Machine-learning estimates, not calculations

formula, theory, remark, W_sep [J m-2]
BiTi8O7(010) (Cmmm)/ZnCl2(100) (Pna21), estimated r2SCAN+rVV10, this method failed a lab check: work of separation, 0.91
Al(001)/N-terminated Ta2N(−12−11), estimated r2SCAN+rVV10, "this method has passed no lab check, and failed one on pairs that react", 2.75
Pa-3 PdAs2(100) on Pm-3m TbHg(100), estimated r2SCAN+rVV10, -, 3.05
La(111)/V-terminated V3Si(001), estimated r2SCAN+rVV10, "this method has passed no lab check, and failed one on pairs that react", 2.85
Au(110) (Fm-3m)/AgAlS2(101) (I-42d), estimated r2SCAN+rVV10, this method failed a lab check: work of separation, 1.17
CoSn(10-10) (P6/mmm)/SnSe(010) (Cmcm), estimated r2SCAN+rVV10, this method failed a lab check: work of separation, 1.08
Rb2PtS2(001) (Immm)/Ge2Sb2Te5(0001) (P-3m1), estimated r2SCAN+rVV10, -, 0.34
Pm-3m RuAl(110) on I41/a BaWO4(112), estimated r2SCAN+rVV10, this method failed a lab check: work of separation, 0.86